Wherever a method is named below, the value is a machine-learned estimate of what it would give, not a calculation or measurement. Some random noise has been added.

The binding energy of the added interstitial that ML-HSE06 assigns to the complex formed when a single Cr interstitial joins a vacancy whose nearest neighbours include one S in Ge (Fd-3m) (remark: all defects neutral) is 2.8 eV.
The neutral-pair binding energy obtained with ML-HSE06 for As occupying one Ge site next to Co at an interstitial site in Ge (Fd-3m) is 0.68 eV.
[ML-HSE06] The sequential binding energy (energy with which the preformed neutral cluster holds one further neutral interstitial) for the PV cluster in silicon with one Zn atom in an interstitial position attached is 5.2 eV.
With the ML-HSE06 functional, the cluster binding energy (isolated neutral vacancy and dopants minus the neutral cluster) for a vacancy whose nearest neighbours include two Sb and two S in silicon works out to 8.76 eV.
For the complex formed when one Nb atom in an interstitial position joins a single Ga3V defect in Si, the ML-HSE06 neutral-interstitial binding energy is about 1.71 eV.
Q: What is the ML-HSE06 defect-pair binding energy for the Zn-on-Si substitution immediately neighbouring Co at a site normally held by Si in silicon (remark: all defects neutral)? A: 0.6 eV.
ML-HSE06 predicts the defect-defect binding energy for one Sc atom in an interstitial position immediately neighbouring one Ni atom in place of a host Ge atom in SiGe (F-43m) (remark: all defects neutral) to be 2.43 eV.
Method: ML-HSE06; property: defect binding energy (pair and separate parts all uncharged, positive means bound); structure: substitutional Cu on the Ge site directly beside vanadium occupying one Si site in SiGe (F-43m); value: 1.8 eV.
Question: For one Fe atom in place of a host Si atom adjacent to the vanadium-on-Ge substitution in SiGe, ordered as zinc blende (the real alloy is random), what is the binding energy (drop in energy from two distant neutral defects to one neutral pair) in ML-HSE06? Answer: 2.4 eV.
